Estimated by a model fitted to DFT

- orthorhombic BaZnOS(010) grown on PbFCl-type BaHCl(001): ML-estimated r2SCAN+rVV10 work per unit area to separate the interface into two free surfaces 0.3 J/m²
- γ′-Cu$_3$Al(100) grown on SnSe(100) [Pnma]: ML-estimated r2SCAN+rVV10 (remark: this method failed a lab check: work of separation) work per unit area to separate the interface into two free surfaces 0.92 J/m²
- cubic Li$_3$Sb(100) grown on cubic BP(110): ML-estimated r2SCAN+rVV10 work per unit area to separate the interface into two free surfaces 1.03 J/m²
- Au(001) on YOF(0001) (rhombohedral oxyfluoride structure): ML-estimated r2SCAN+rVV10 (remark: this method failed a lab check: a work of adhesion's change between two substrates) reversible work per unit area to separate the interface into two free surfaces 0.47 J/m²
- Pnma Pd3B(010) on Fm-3m ZrB12(110): ML-estimated r2SCAN+rVV10 work per unit area to separate the interface into two free surfaces 3.24 J/m²
- Cu(001) coating on B-terminated CuAl2-type Ta$_2$B(001): ML-estimated r2SCAN+rVV10 (remark: this method has passed no lab check, and failed one on pairs that react) reversible work per unit area to separate the interface into two free surfaces 3.86 J/m²
- D022 NbGa$_3$(001) grown on orthorhombic GeAsSe(001): ML-estimated r2SCAN+rVV10 (remark: this method failed a lab check: work of separation) work per unit area to separate the interface into two free surfaces 1.05 J/m²
- trigonal Ni$_2$In$_3$(01$\bar{1}$1) grown on cubic LaZn(111): ML-estimated r2SCAN+rVV10 work per unit area to separate the interface into two free surfaces 2.25 J/m²
- hexagonal BaAg$_5$(0001) grown on monoclinic ScAl$_3$N$_4$(010) [wurtzite (11-20)]: ML-estimated r2SCAN+rVV10 (remark: this method failed a lab check: work of separation) work per unit area to separate the interface into two free surfaces 1.16 J/m²
- monoclinic Pt$_3$Si(11$\bar{1}$) grown on tetragonal LaOF(001): ML-estimated r2SCAN+rVV10 (remark: this method failed a lab check: work of separation) work per unit area to separate the interface into two free surfaces 0.88 J/m²
- cubic LiBr(100) grown on trigonal La$_2$O$_2$S(01$\bar{1}$1): ML-estimated r2SCAN+rVV10 work per unit area to separate the interface into two free surfaces 0.64 J/m²
- P3121 IrGe4(0001) on Fm-3m HfB12(111): ML-estimated r2SCAN+rVV10 work per unit area to separate the interface into two free surfaces 2.78 J/m²
- P-6m2 WC(11-20) on R-3 ZnPtF6(01-12): ML-estimated r2SCAN+rVV10 (remark: this method failed a lab check: work of separation) work per unit area to separate the interface into two free surfaces 3.46 J/m²
- hexagonal WN(10$\bar{1}$0) grown on cubic ZnSe(100): ML-estimated r2SCAN+rVV10 (remark: this method failed a lab check: work of separation) work per unit area to separate the interface into two free surfaces 0.61 J/m²
- P63/m Nb3Te4(10-10) on Pm-3m LaPb3(100): ML-estimated r2SCAN+rVV10 work per unit area to separate the interface into two free surfaces 1.15 J/m²
- Pnma GeSe(100) on P-3m1 Ho2O2Se(0001): ML-estimated r2SCAN+rVV10 work per unit area to separate the interface into two free surfaces 0.44 J/m²